Output of a DFT surrogate for materials that may not exist (not calculations).

ML-r²SCAN+rVV10 gives Rb8Sb2Se (space group Immm) a m*<sub>DOS</sub> (electrons) of 0.192 m₀.

ML-r²SCAN+rVV10 shifted to the HSE06 gap gives rhombohedral Na<sub>3</sub>Sc<sub>3</sub>SnS<sub>8</sub> (space group R-3m, #166) a real part of the refractive index at 589 nm with the electric field perpendicular to c of 2.73.

ML-DFT (r2SCAN) predicts that orthorhombic MoAlO<sub>4</sub> (space group Cmmm, #65) has a Young's modulus E of 336 GPa.

ML-DFT (r2SCAN) predicts that orthorhombic LaMg<sub>12</sub>NbMo<sub>3</sub> (space group Cmmm, #65) has a L* of 81.9.

ML-DFT (r2SCAN) predicts that orthorhombic Ag<sub>4</sub>InBi (space group Cmcm, #63) has an interband part of Im ε(ω) at a photon energy of 0.5 eV of 104.

ML-r²SCAN+rVV10 predicts that a neutral Cd vacancy in Cu3CdAs4 (space group I-42m) (Cd-rich) has a ΔE<sub>f</sub> without atomic relaxation of 1.91 eV.

ML-DFT (r2SCAN) predicts that tetragonal Sc<sub>4</sub>Ru<sub>4</sub>Te (space group P4/nmm, #129) has an interband part of Im ε(ω) at a photon energy of 5 eV of 11.1.

ML-r²SCAN+rVV10 gives Cs2NaAl3Te6As6 (space group Ibam) a valence band DOS mass of 2.27 m₀.

ML-DFT (r2SCAN) gives Cs6Ba6SeO11 (space group I-4m2) an energy offset of the second conduction band from the first of 0.30 eV.

ML-DFT (r2SCAN) predicts that hexagonal Hf<sub>2</sub>AlP (space group P6<sub>3</sub>/mmc, #194) has a Poisson coefficient of 0.243.

ML-DFT (r2SCAN) predicts that orthorhombic Gd<sub>2</sub>GaAsO<sub>7</sub> (space group Imma, #74) has an estimated direct gap E<sub>g</sub>^dir of 2.99 eV.

ML-DFT (r2SCAN) gives RhPdGe (space group Pnma) an average sound velocity of 2.35 km/s.

ML-DFT (r2SCAN) gives Sc2Cu3SbGe4 (space group P-4m2) a lowest Drude plasma frequency of 2.17 eV.

ML-DFT (r2SCAN) predicts that orthorhombic HfNi<sub>2</sub>Pt (space group Cmcm, #63) has an intensity reflection coefficient at 450 nm of 55.9 %.

ML-DFT (r2SCAN) gives Ni2Rh3Ga2 (space group C2/m) an α<sub>s</sub> (opaque sample) of 34.5 %.

ML-DFT (r2SCAN) gives tetragonal Ba<sub>2</sub>Mg<sub>4</sub>Sn<sub>3</sub>Bi (space group P-4m2, #115) a D(E<sub>F</sub>) with spin-orbit interaction of 0.174 per eV per atom.